Surrogate-model predictions.

When the Nb-Rh-Cu compound Nb2RhCu (P4mm, tetragonal) is calculated with ML-DFT (r2SCAN), the C33 is 273 GPa.
We ran ML-DFT (r2SCAN) on the lithium silver selenide LiAg2Se2 (I4/mmm, tetragonal) and found that its C33 is 71 GPa.
When the Ca-Zn-Ga compound Ca2Zn3Ga2 (C2/m, monoclinic) is calculated with ML-DFT (r2SCAN), the C33 is 93 GPa.
We ran ML-DFT (r2SCAN) on the La-Ca-Mg compound La4CaMg11 (P4mm, tetragonal) and found that its C33 is 51 GPa.
When Cu2B2O5 (Pna21) is calculated with ML-DFT (r2SCAN), the C33 is 256 GPa.
When Mg4PtAu3 (P4/mmm) is calculated with ML-DFT (r2SCAN), the C33 is 118 GPa.
When the Sc-V-Zn-Sn compound Sc10V5Zn6Sn4 (P4/mmm, tetragonal) is calculated with ML-DFT (r2SCAN), the C33 is 133 GPa.
We ran ML-DFT (r2SCAN) on AsCo2PZr4 (Pm, monoclinic) and found that its C33 is 229 GPa.
We ran ML-DFT (r2SCAN) on the scandium beryllium sulfide Sc2BeS (Cmcm, orthorhombic) and found that its C33 is 168 GPa.
When the Ba-Mg-Ga-Al compound Ba2MgGa4Al3 (P-4m2, tetragonal) is calculated with ML-DFT (r2SCAN), the C33 is 95 GPa.
We ran ML-DFT (r2SCAN) on AsKO3 (R-3, rhombohedral) and found that its C33 is 108 GPa.
We ran ML-DFT (r2SCAN) on Tb6Ru2Sn (Pmmm) and found that its C33 is 98 GPa.
When B2CaS4 (Cc, monoclinic) is calculated with ML-DFT (r2SCAN), the C33 is 87 GPa.
We ran ML-DFT (r2SCAN) on CaO7P2Ra (Pnma, orthorhombic) and found that its C33 is 98 GPa.
When GeRh4Si3 (Pm, monoclinic) is calculated with ML-DFT (r2SCAN), the C33 is 300 GPa.
When HfN4O4Sc7 (P4/mmm, tetragonal) is calculated with ML-DFT (r2SCAN), the C33 is 416 GPa.
When BiC2ZnZr4 (P-6m2, hexagonal) is calculated with ML-DFT (r2SCAN), the C33 is 207 GPa.
When LaO9Sb3 (C2/c, monoclinic) is calculated with ML-DFT (r2SCAN), the C33 is 241 GPa.
We ran ML-DFT (r2SCAN) on Er2Pd2Zn (Immm) and found that its C33 is 149 GPa.
When the barium tantalum telluride BaTa2Te6 (P-31m, trigonal) is calculated with ML-r²SCAN+rVV10, the C33 is 35 GPa.
We ran ML-DFT (r2SCAN) on the Rh-Pt-Zn compound RhPt2Zn5 (I4/mmm, tetragonal) and found that its C33 is 214 GPa.
When Sc6SiBi2 (P-62m) is calculated with ML-DFT (r2SCAN), the C33 is 112 GPa.
When AgAsIn2Se2 (I-4m2, tetragonal) is calculated with ML-r²SCAN+rVV10, the C33 is 71 GPa.
We ran ML-r²SCAN+rVV10 on CrNb2S5Te (Cm, monoclinic) and found that its C33 is 52 GPa.
We ran ML-r²SCAN+rVV10 on Mg4Sc3S8 (C2/m) and found that its C33 is 147 GPa.
When the Sm-V-Al compound SmV4Al8 (I4/mmm, tetragonal) is calculated with ML-DFT (r2SCAN), the C33 is 219 GPa.
We ran ML-DFT (r2SCAN) on the barium calcium rhodium oxide BaCa2RhO5 (Immm, orthorhombic) and found that its C33 is 248 GPa.
We ran ML-DFT (r2SCAN) on Sm2P4O9 (P4/mnc) and found that its C33 is 141 GPa.
When the Y-Hf-Ta-Sn compound YHf2Ta2Sn (I41/amd, tetragonal) is calculated with ML-DFT (r2SCAN), the C33 is 155 GPa.
We ran ML-DFT (r2SCAN) on Al4NiSbIrRh4 (P-6) and found that its C33 is 276 GPa.
We ran ML-DFT (r2SCAN) on Cr2Mn3Fe (P63/mmc) and found that its C33 is 230 GPa.
We ran ML-DFT (r2SCAN) on GeSb2Zn3 (P63/mmc, hexagonal) and found that its C33 is 109 GPa.